Estimated by a model fitted to DFT

formula; method; remark; work of separation [J/m²]
BaMgF₄(010)/InGaP₂(112) [zincblende (110)] interface; estimated r2SCAN+rVV10; -; 0.62
TiAl(101) on NbB(111) (CrB structure); estimated r2SCAN+rVV10; this method has passed no lab check, and failed one on pairs that react; 3.97
rhombohedral Ga₂O₃(011̄2)/SrCu₂O₂(100) interface; estimated r2SCAN+rVV10; -; 1.81
Pm-3m VTc(100) on 6H SiC(10-10); estimated r2SCAN+rVV10; this method failed a lab check: work of separation; 5.33
NbB(010)/BiTaO₄(010) interface; estimated r2SCAN+rVV10; this method failed a lab check: work of separation; 1.88
Fm-3m Ir(110) on P-3m1 PdTe2(0001); estimated r2SCAN+rVV10; -; 2.64
α-W(110)/Cu₂CdSiSe₄(010) interface; estimated r2SCAN+rVV10; this method failed a lab check: work of separation; 1.93
Er(101̄1)/WS₂(0001) interface; estimated r2SCAN+rVV10; this method failed a lab check: work of separation; 1.63
P63/mmc Mg(10-10) on P-3m1 CaZn2As2(10-11); estimated r2SCAN+rVV10; this method failed a lab check: work of separation; 0.78
fcc Co(100)/Bi₂O₂S(110) interface; estimated r2SCAN+rVV10; this method failed a lab check: work of separation; 1.31
RbLuSe₂(101̄4)/PbBr₂(001) interface; estimated r2SCAN+rVV10; -; 0.43
ZnGa₂O₄(110)/CsGeI₃(112̄0) interface; estimated r2SCAN+rVV10; -; 0.56
ZrPtGe(001)/SrMg₂As₂(101̄1) interface; estimated r2SCAN+rVV10; this method failed a lab check: work of separation; 1.47
TiGe₂(001)/ScSb(100) interface; estimated r2SCAN+rVV10; -; 1.52
LaGa₂(0001)/Gd₂BiO₂(001) interface; estimated r2SCAN+rVV10; -; 2.46
Nb₃Sn(110)/Pd(110) interface; estimated r2SCAN+rVV10; -; 5.33
PdCoO₂(011̄5)/BaMg₂Bi₂(0001) interface; estimated r2SCAN+rVV10; this method failed a lab check: work of separation; 2.18
Zn(0001)/Nb₃B₂(100) interface; estimated r2SCAN+rVV10; -; 3.05
AuSn₄(110)/TaB(010) interface; estimated r2SCAN+rVV10; -; 3.42
P63/mmc Sm(0001) on Pm-3m TiRu(110); estimated r2SCAN+rVV10; -; 3.31
MgBr₂(0001)/AgAuF₄(112) interface; estimated r2SCAN+rVV10; -; 0.2
PtSe₂(0001)/Cu₂SiS₃(010) interface; estimated r2SCAN+rVV10; this method failed a lab check: work of separation; 0.26
DyH₂(111)/Ge(111) interface; estimated r2SCAN+rVV10; this method failed a lab check: work of separation; 1.71
Au(100)/Ba₃P₂O₈(0001) interface; estimated r2SCAN+rVV10; this method failed a lab check: work of separation; 0.45